Estimates for ideal, clean interfaces

Compound & Method & Remark & Work of separation [J/m²] \\
\hline
P6/mmm HfB$_{2}$(0001)/Fd$\bar{3}$m LuRh$_{2}$(100) stack & ML-predicted r²SCAN+rVV10 & - & 5 \\
I4/mmm Ba$_{2}$ZnN$_{2}$(101)/R$\bar{3}$m Ba$_{2}$NF(0001) stack & ML-predicted r²SCAN+rVV10 & - & 0.5 \\
Fd-3m ZrMo2(111) on P63/mmc Ru(10-11) & ML-predicted r²SCAN+rVV10 & - & 6.2 \\
P6$_{3}$/mmc Tc(0001)/Fm$\bar{3}$m PaN(111) stack & ML-predicted r²SCAN+rVV10 & - & 4.7 \\
P6$_{3}$/mmc ZrNi$_{3}$(10$\bar{1}$0)/P6$_{3}$mc BeO(10$\bar{1}$0) stack & ML-predicted r²SCAN+rVV10 & this method failed a lab check: work of separation & 2 \\
R$\bar{3}$m Ti$_{5}$Al$_{2}$C$_{3}$(0001)/I4$_{1}$/a CaWO$_{4}$(001) stack & ML-predicted r²SCAN+rVV10 & this method failed a lab check: work of separation & 2.5 \\
Fm-3m NdSe(100) on Fm-3m Cu(111) & ML-predicted r²SCAN+rVV10 & - & 1.7 \\
Fm$\bar{3}$m Al(111)/P4/nmm TaMoN(001) stack & ML-predicted r²SCAN+rVV10 & - & 1.5 \\
P2$_{1}$/m HfTe$_{3}$(001)/R$\bar{3}$m Ba$_{2}$NF(10$\bar{1}$4) stack & ML-predicted r²SCAN+rVV10 & this method failed a lab check: work of separation & 0.9 \\
I$\bar{4}$2d CdSnP$_{2}$(100)/R3m BaTiO$_{3}$(11$\bar{2}$0) stack & ML-predicted r²SCAN+rVV10 & - & 0.7 \\
Pa$\bar{3}$ PdAs$_{2}$(110)/Fm$\bar{3}$m HfO$_{2}$(110) stack & ML-predicted r²SCAN+rVV10 & this method failed a lab check: work of separation & 0.9 \\
P4/nmm BaHfN$_{2}$(001)/P4/nmm LaSF(101) stack & ML-predicted r²SCAN+rVV10 & - & 0.7 \\
Pnma Pt$_{3}$Ge$_{2}$(001)/Pnnm Bi$_{2}$O$_{2}$S(110) stack & ML-predicted r²SCAN+rVV10 & this method failed a lab check: work of separation & 0.9 \\
Fm$\bar{3}$m Pd(110)/R$\bar{3}$m NaTmS$_{2}$(10$\bar{1}$4) stack & ML-predicted r²SCAN+rVV10 & this method failed a lab check: work of separation & 1.9 \\
Pbam Y$_{4}$C$_{5}$(110)/P6/mmm YCu$_{5}$(10$\bar{1}$0) stack & ML-predicted r²SCAN+rVV10 & - & 2.1 \\
I$\bar{4}$2d CuGaS$_{2}$(101)/Pm$\bar{3}$m TlBr(110) stack & ML-predicted r²SCAN+rVV10 & - & 0.5 \\
Cmcm BaPd(111)/Fm$\bar{3}$m Yb(100) stack & ML-predicted r²SCAN+rVV10 & - & 1.5 \\
R$\bar{3}$c Zr$_{3}$O(11$\bar{2}$3)/I$\bar{4}$2m Cu$_{2}$CdSiTe$_{4}$(001) stack & ML-predicted r²SCAN+rVV10 & this method failed a lab check: work of separation & 2.2 \\
P2$_{1}$3 CoSi(100)/P6$_{3}$/mmc ZrNi$_{3}$(10$\bar{1}$0) stack & ML-predicted r²SCAN+rVV10 & - & 4.1 \\
Fm$\bar{3}$m Ac(100)/P4/nmm LaSF(001) stack & ML-predicted r²SCAN+rVV10 & this method failed a lab check: work of separation & 1.3 \\
P-4m2 CdZnTe2(100) [zincblende (110)] on I-42m Cu2CdGeTe4(103) & ML-predicted r²SCAN+rVV10 & - & 0.4 \\
P6$_{3}$/mmc Zn(0001)/Fm$\bar{3}$m BaTe(100) stack & ML-predicted r²SCAN+rVV10 & this method failed a lab check: work of separation & 0.7 \\
CaTiO$_{3}$(001) (orthorhombic perovskite type)/Ni(111) interface & ML-predicted r²SCAN+rVV10 & this method failed a lab check: a work of adhesion's change between two substrates & 1.3 \\
Fd$\bar{3}$m ZrW$_{2}$(110)/Pn$\bar{3}$m SiC$_{2}$N$_{4}$(110) stack & ML-predicted r²SCAN+rVV10 & this method failed a lab check: work of separation & 1.9 \\
Ti$_{2}$N(110) (anti-rutile type)/Zr(0001) interface & ML-predicted r²SCAN+rVV10 & this method has passed no lab check, and failed one on pairs that react & 3.5 \\
Fm$\bar{3}$m TiN(100)/Fm$\bar{3}$m Cu(110) stack & ML-predicted r²SCAN+rVV10 & - & 1.8 \\
F$\bar{4}$3m ZnTe(110)/Ama2 Sr$_{2}$GeSe$_{4}$(100) stack & ML-predicted r²SCAN+rVV10 & - & 0.4 \\
Pm$\bar{3}$m VTc(110)/Fd$\bar{3}$m Si(110) stack & ML-predicted r²SCAN+rVV10 & this method failed a lab check: work of separation & 4.1 \\
Pm$\bar{3}$m SrTl(111)/Fm$\bar{3}$m Co(111) stack & ML-predicted r²SCAN+rVV10 & - & 2.2 \\
R-3c Zr3O(0001) on I4/mcm CuAl2(211) & ML-predicted r²SCAN+rVV10 & - & 3.6 \\
CoSi(110) (FeSi type)/Bi(0001) interface & ML-predicted r²SCAN+rVV10 & this method has passed no lab check, and failed one on pairs that react & 0.8 \\
R$\bar{3}$m NiCl$_{2}$(0001)/P4$_{2}$/nmc HfO$_{2}$(001) stack & ML-predicted r²SCAN+rVV10 & - & 0.3 \\